Q: What does ML-r²SCAN+rVV10 give for monoclinic Ca9Ho4Sn5I4Cl6 (P2/m)?
A: The enthalpy of formation is -1.62 eV per atom.

Q: What does ML-r2SCAN give for a neutral vacant Rh site (Va_Rh) in tetragonal Sc5In4Pd8Rh2C (P4/nmm) (Rh-rich limit)?
A: The formation energy E_f is 1.33 eV.

Task: estimate the ML-r²SCAN with HSE06's shift result for amorphous Te-Sb-Ga (26 at.% Sb and 11 at.% Ga, balance Te) (remark: a learned potential made the glass; this method failed a lab check).
Answer: estimated band gap energy by the Tauc method 0.73 eV

Task: estimate the ML-r²SCAN with HSE06's shift result for amorphous Sn3InSb6 (remark: a learned potential made the glass; this method failed a lab check).
Answer: estimated band gap energy by the Tauc method 0.27 eV